Estimates, from a fitted model

For each compound: ML-estimated mean atomic volume [Å³ per atom]; ML-estimated thermal conductivity λ [W/(m K)]; ML-estimated Debye temperature Θ_D [K]; ML-estimated ΔH_f [eV per atom]
LiRbYF5 is 15.34 1.3 304 -3.77
LiCN0.4As0.6 is 17.83 4.2 245 0.05
ZnH8C4Cl2O2 (space group P21/c) is 11.36 1.6 269 -0.52
In2GeO is 19.85 2.4 241 -0.73
AgHgS0.8N0.2Br is 25.4 0.28 119 -0.29
RbPH3NO3 is 12.72 0.9 294 -1.55
monoclinic PtS2Cl2O6 (space group P21/c, No. 14) is 17.39 2.5 185 -1.02
strontium scandium rhodium oxide (Sr3ScRhO6) is 13.59 2.1 453 -2.90
potassium vanadium bromide (K3V2Br9) is 30.5 0.73 145 -1.53
HfSi2Ir is 15.19 9 349 -0.88
LiNiAsH2O5 is 9.90 2.7 465 -1.50
Ba2Ti2PbSO10 is 14.14 1.2 333 -2.74
AuSCl7 is 27.3 0.9 121 -0.33
NaH6C3O6S is 10.16 1.7 327 -0.95
LiB4AuO8 is 10.50 4.4 456 -2.21
Sb4As4H12N2O19 is 12.02 1.1 256 -1.11
Cs4SnSe3 is 42.5 0.49 110 -1.17
Cr5H4SbHg4Se22 is 23.5 0.69 169 -0.32
Ag2TeWO6 is 14.34 0.70 205 -1.29
Lu2Mo2S2O13 is 13.95 1.9 292 -2.28
barium strontium cadmium phosphide (Ba1.9Sr0.1CdP2) is 30.1 1.1 230 -1.01
lead aluminum oxide (Pb3AlO) is 23.6 9 127 -0.51
NaScZnWO6 is 11.32 2.3 437 -2.59
Rb2ZnN12 is 17.04 1.3 230 0.17